Estimates for ideal, clean interfaces

Within ML-predicted r²SCAN+rVV10, BeSe(111)A [F-43m] with a BaF2(111) [Fm-3m] overlayer is found to have an ideal work of separation of 0.68 J/m².
MgAg(100) [Pm-3m] with a TaN(100) [Fm-3m] overlayer was studied in ML-predicted r²SCAN+rVV10, where its ideal work of separation equals 1.35 J/m².
Within ML-predicted r²SCAN+rVV10, Mg2GeO4(110) [Fd-3m] with an InAs(110) [F-43m] overlayer is found to have an ideal work of separation of 1.47 J/m².
F-43m ThNiSn(110) on C2/c SrAl4O7(001) was studied in ML-predicted r²SCAN+rVV10, where its ideal work of separation equals 1.86 J/m².
Within ML-predicted r²SCAN+rVV10, Sn(110) [I4_1/amd] with an Au(110) [Fm-3m] overlayer is found to have an ideal work of separation of 2.07 J/m².
Within ML-predicted r²SCAN+rVV10, ZnCl2(010) [Pna2_1] with a HoHg(110) [Pm-3m] overlayer (remark: this method failed a lab check: work of separation) is found to have an ideal work of separation of 1.5 J/m².
AlInN2(010) [Pmc2_1] [wurtzite (10-10)] with a NbIr3(111) [Pm-3m] overlayer was studied in ML-predicted r²SCAN+rVV10 (remark: this method failed a lab check: work of separation), where its ideal work of separation equals 2.8 J/m².
TbAs(100) [Fm-3m] with a LuRh2(100) [Fd-3m] overlayer was studied in ML-predicted r²SCAN+rVV10, where its ideal work of separation equals 2.37 J/m².